Estimated by a model fitted to DFT

estimated r²SCAN+rVV10 predicts that cubic NdTe(100) with a monoclinic CuAl(001) overlayer has an ideal work of separation of 1.6 J/m².

estimated r²SCAN+rVV10 gives monoclinic Y₂MoO₆(100) with a cubic Ba₃SnO(100) overlayer (remark: this method failed a lab check: work of separation) an ideal work of separation of 1.8 J/m².

estimated r²SCAN+rVV10 predicts that orthorhombic GeSe(100) with a hexagonal Hf₅Si₃(101̄1) overlayer (remark: this method failed a lab check: work of separation) has an ideal work of separation of 2.4 J/m².

estimated r²SCAN+rVV10 gives P6/mmm HfB2(10-11) on Cmcm BaPd(010) an ideal work of separation of 1.8 J/m².

estimated r²SCAN+rVV10 predicts that W(110) [Im3̄m] with an orthorhombic ZrSi₂(010) overlayer has an ideal work of separation of 5.2 J/m².

estimated r²SCAN+rVV10 gives cubic Rb₂PtCl₆(111) with an orthorhombic Pb₃O₄(110) overlayer an ideal work of separation of 0.3 J/m².

estimated r²SCAN+rVV10 predicts that I4/mmm Pt2Si(112) on I4/mcm Zr2Si(211) has an ideal work of separation of 3.6 J/m².

estimated r²SCAN+rVV10 predicts that the Cr(110)/PdSi(011) interface (remark: this method has passed no lab check, and failed one on pairs that react) has an ideal work of separation of 3.3 J/m².

estimated r²SCAN+rVV10 gives cubic TiRu(100) with a tetragonal MoB(001) overlayer an ideal work of separation of 5.3 J/m².

estimated r²SCAN+rVV10 predicts that rhombohedral Y₂C(101̄4) with a cubic TaN(100) overlayer has an ideal work of separation of 2.4 J/m².

estimated r²SCAN+rVV10 gives cubic ZnS(110) with a cubic NiMnSb(100) overlayer (remark: this method failed a lab check: work of separation) an ideal work of separation of 1.2 J/m².

estimated r²SCAN+rVV10 gives Pb(001) on ZrSi(111) (FeB structure) (remark: this method has passed no lab check, and failed one on pairs that react) an ideal work of separation of 1.4 J/m².